Machine-learning estimates, not calculations

ML-HSE06 hybrid DFT run on o-HfO2 in Pca21, tungsten–hydrogen defect pair (W_{Hf}–H_{i}) (remark: shallow levels aren't counted) finished: E(+2/+1) - E_VBM = 3.3 eV